These calculated values have been blurred a little, so none is exact

Calculations on zinc replacing a gallium atom paired with a gallium vacancy in wurtzite GaN (P63mc) with approximate HSE06 (remark: Zn_Ga–v_Ga(-4) may not be converged; Zn_Ga–v_Ga can rearrange into a lower defect) yield a binding energy for E_F pinned at the conduction band's bottom of -1.69 eV. Calculations on Ga in place of one Sn atom in tetragonal rutile SnO2 with approximate HSE06 yield a distance of the 0/-1 level below the conduction band of 1.88 eV. With approximate HSE06, we obtain for a nearest-neighbor pair of silicon on the hafnium site and fluorine substituting for oxygen in Hf0.5Zr0.5O2 in hafnia's polar orthorhombic form, with Hf and Zr in alternate (001) planes a binding energy (positive if they attract) (Fermi level at mid-gap) of 0.74 eV. With approximate HSE06, we obtain for one In atom in place of a host Hf atom in the first coordination shell of Ta substituting for Hf in monoclinic HfO2 a ε(-1/-2) referenced to the valence band edge of 5.71 eV. Calculations on Mg on the Ga sublattice directly beside a single As atom replacing Ga in zinc-blende GaAs (F-43m) with approximate HSE06 yield a binding energy for E_F pinned at the valence band's top of 0.42 eV. Calculations on the C_O substitutional defect and H at an interstitial site side by side in α-Al2O3 with approximate HSE06 (remark: C_O–H_i(+7) may not be converged; C_O(+6) may not be converged) yield a pair binding energy (C_O(+6) + H_i(+1) → C_O–H_i(+7)) of -2.45 eV. With approximate HSE06, we obtain for a complex of C replacing a Si atom and a F atom occupying an O site in α-quartz SiO2 a fixed-charge binding energy (q = -1) of 0.46 eV. With approximate HSE06, we obtain for mobile interstitial Sn in charge state +2 in GeO2 (P3121) (α-quartz) an activation energy for migration (along [0 0 1]) of 0.07 eV. Calculations on one Zr atom in place of a host Sc atom adjacent to one Si atom in place of a host Sc atom in bixbyite Sc2O3 with approximate HSE06 yield a ε(0/-1) above the valence band maximum of 4.9 eV. Calculations on the Mg interstitial with charge +2 in hafnon, HfSiO4 with approximate HSE06 yield a hopping barrier for long-range diffusion (along [0 0 1]) of 0.42 eV. Calculations on Sn replacing a C atom next to the C vacancy in diamond with approximate HSE06 yield a binding energy (positive if they attract) (between neutral defects) of 9.51 eV. With approximate HSE06, we obtain for a Be atom occupying a B site paired with S at a N site in BN (F-43m) a complex binding energy, Be_B(-1) + S_N(+1) → Be_B–S_N(0) of 0.65 eV. Calculations on P interstitial carrying total charge +5 in YOF (rhombohedral) with approximate HSE06 (remark: r2SCAN's barrier changed by -0.77 eV from the smaller supercell to the larger, so it may not be converged in the cell's size; In r2SCAN another form that isn't compact lies up to 0.1 eV below the one that the barrier counts from; In r2SCAN the search met a form with two or more host atoms on other elements' sites, 4.0 eV under the path's top; The r2SCAN search in 96 sites also met a path whose top is at only about 1.8 eV; The lowest form's or the saddle's largest moves, in the smaller cell and then in HSE06, add up to over 0.8 Å, so HSE06's value is less sure) yield a migration barrier (within the (0 0 1) plane) of 2.41 eV. Calculations on the Ti_Si-V_Si complex in beta-Si3N4 with approximate HSE06 (remark: the host may rearrange around Ti_Si–v_Si(-2); Ti_Si–v_Si(-4) may not be converged; Ti_Si–v_Si can rearrange into a lower defect) yield an energy of the -2/-4 transition above the valence band top of 2.66 eV. With approximate HSE06, we obtain for interstitial Mn in charge state 0 in silicon (unpaired electrons: 3) (remark: The lowest form's or the saddle's largest moves, in the smaller cell and then in HSE06, add up to over 0.8 Å, so HSE06's value is less sure) an energy barrier for diffusion (excluding formation) (in all three dimensions) of 0.47 eV. With approximate HSE06, we obtain for Bi on Ge's site next to interstitial F in diamond-cubic Ge (Fd-3m) a charge-neutral pair binding energy of 1.36 eV. Calculations on the first-neighbour pair formed by F at an interstitial site and one F atom in an interstitial position in monoclinic ZrO2 with approximate HSE06 (remark: the host may rearrange around F_i–F_i(0)) yield a depth of the 0/-2 level below the CBM of 2.99 eV. With approximate HSE06, we obtain for the Mg_Ti substitutional defect next to N on the O sublattice in anatase TiO2 a binding energy for all-neutral constituents of 3.2 eV. Calculations on a complex of substitutional N on the O sublattice and the Y vacancy in cubic Y2O3 (Ia-3) with approximate HSE06 yield an energy released by the reaction N_O(+4) + v_Y(0) → N_O–v_Y(+4) of 4.52 eV. Calculations on mobile interstitial Li in the +1 charge state in CdTe (zinc-blende) with approximate r2SCAN yield a migration energy (in all three dimensions) of 0.4 eV. Calculations on the first-neighbour pair formed by the Ti_Mg substitutional defect and a single B atom replacing Mg in rock-salt MgO with approximate HSE06 (remark: B_Mg–Ti_Mg can rearrange into a lower defect) yield an energy lowering upon pairing, B_Mg(0) + Ti_Mg(0) → B_Mg–Ti_Mg(0) of 0.6 eV. With approximate HSE06, we obtain for an empty O lattice site directly beside the Cu vacancy in cuprite Cu2O a binding energy with the Fermi level at mid-gap of -0.29 eV. Calculations on Y substituting for Zr in zircon-type ZrSiO4 with approximate HSE06 yield an energy of the +1/0 transition above the valence band top of 0.09 eV. With approximate HSE06, we obtain for N at a site normally held by O adjacent to the Hf_Al substitutional defect in rhombohedral LaAlO3 (remark: Hf_Al–N_O(+5) is lower with its parts further apart; Hf_Al–N_O(+5) may not be converged) a pair binding energy at total charge +5 of -1 eV. With approximate r2SCAN, we obtain for Ta atom at an interstitial site [0] in SiC (4H, unpaired electrons: 1) a migration enthalpy (within the (0 0 1) plane) of 1.69 eV. With approximate HSE06, we obtain for a complex of one Si atom in place of a host Al atom and the N vacancy at nearest-neighbour separation in wurtzite AlN (P63mc) a 0/-1 ionization level above the VBM of 4.97 eV. With approximate HSE06, we obtain for a vacancy on the Ge site next to a H atom at an interstitial site in zinc-blende SiGe (an ordered alloy) (remark: v_Ge–H_i(0) can rearrange into a lower defect; v_Ge–H_i(-1) can rearrange into a lower defect) a thermodynamic charge transition level (0/-1) from the valence band of 0.16 eV. With approximate HSE06, we obtain for sodium at a tin site beside sodium at a tin site in litharge-type SnO a charge-neutral pair binding energy of -0.54 eV. With approximate HSE06, we obtain for In on the Zn sublattice next to the S_O substitutional defect in wurtzite ZnO an association energy for In_Zn(+1) + S_O(0) → In_Zn–S_O(+1) of -0.38 eV. Calculations on In on Co moving with a neighbouring V_Co in fluorite-type CoSi2 with approximate r2SCAN yield an energy barrier for diffusion (excluding formation) (in all three dimensions) of 3.11 eV. Calculations on the Ca_Ga-Sn_Ga pair in monoclinic Ga2O3 with approximate HSE06 yield a binding energy (positive if they attract) (Ca_Ga(-1) + Sn_Ga(+1) → Ca_Ga–Sn_Ga(0)) of 0.41 eV. Calculations on interstitial Zr carrying total charge +4 in InGaZnO4 (P2/m) (ordered crystalline) with approximate HSE06 (remark: In r2SCAN a form with the displaced host atom further from the guest, or the host further rearranged, lies up to 0.9 eV below the lowest compact form) yield a migration barrier (along [0 1 0]) of 1.51 eV.